These notes report only estimates from a machine-learned model of what the named methods would give, not calculations or measurements. Some random noise has been added.

Question: For interstitial Al next to interstitial Hf in diamond cubic Si (Fd-3m), what is the pairing energy for neutral defects (positive if bound) in surrogate HSE06 hybrid DFT? Answer: about 1.06 eV.
The value we adopt for the surrogate r2SCAN meta-GGA interface segregation energy (lowest-energy interface site minus semiconductor bulk site) of one Ga atom in place of a host Ge atom at the junction of silver and germanium(111) (remark: an idealized interface) is -0.16 eV.
The surrogate HSE06 hybrid DFT prediction for the total binding energy of a dopant-vacancy complex of composition Al3BiV in silicon-I (remark: all defects neutral) is 4.8 eV.
Turning to an interface holding B at 13.5 atoms per nm² between rhenium(0001) and zirconia(1̄11) (baddeleyite structure) (remark: this method failed a lab check: a work of adhesion's change between two substrates), the surrogate r2SCAN+rVV10 relaxed separation work amounts to 1.47 J m-2.
We report the surrogate HSE06 hybrid DFT binding energy (positive if they attract) (between neutral defects) for the Cl_P–Sr_Ga pair in 3C-gallium phosphide as about 3.1 eV.
Going by surrogate r2SCAN+rVV10, the work of separation after relaxation for the iridium(111)/zinc oxide (101̄0) (wurtzite type) junction incorporating 0.56 ML of S (remark: this method failed a lab check: a work of adhesion's change between two substrates) should be 0.54 J m-2.
Within the surrogate r2SCAN meta-GGA approximation, the interfacial dopant segregation energy for a substitutional Be atom at an interface site in the rhodium/silicon(111) stack (remark: an idealized interface) takes the value -1.7 eV.
The surrogate HSE06 hybrid DFT result for the pairing energy (positive means attraction) for neutral defects of a bromine-for-antimony substitution next to an oxygen interstitial in zinc-blende GaSb is 1.4 eV.
For reference, the surrogate r2SCAN meta-GGA relaxed separation work for calcium(001) bonded to Hf-ended hafnium diboride (0001) (aluminium diboride type) with 4.3 Zr atoms per square nanometre in between (remark: not checked against measurements) is 1.69 J m-2.
